Machine-learning estimates, not calculations

- β-Ga2O3, single Cr interstitial and interstitial Cu on neighbouring sites: ML-estimated HSE06 pair binding energy (Cr_i(+2) + Cu_i(+2) → Cr_i–Cu_i(+4)) -0.98 eV
- sapphire (Al2O3), Cl atom occupying an O site next to interstitial N: estimated HSE06 neutral-state association energy 5.14 eV
- 2H-WS2, In_W substitution next to Li at a W site: ML-predicted HSE06 binding energy of the pair in charge state -3 -0.11 eV
- alpha-quartz GeO2, complex of C substituting for Ge and the F-on-O substitution at nearest-neighbour separation: ML-HSE06 binding energy for E_F pinned at the conduction band's bottom 0.89 eV
- 4H-SiC, As atom occupying a C site next to B on the Si site: estimated HSE06 neutral binding energy 4.42 eV
- hexagonal GaN, complex of O occupying one N site and a single Li interstitial at nearest-neighbour separation: estimated HSE06 fixed-charge binding energy (q = +2) -0.55 eV
- c-BN, Mo-on-B substitution directly beside C on the N sublattice: ML-HSE06 binding energy, neutral complex from neutral partners 4.36 eV
- HfZrO4 (Pc), Ti on Hf's site next to interstitial N, an ordered alloy: ML-predicted HSE06 binding energy (positive if they attract) (Ti_Hf(0) + N_i(-1) → Ti_Hf–N_i(-1)) 0.36 eV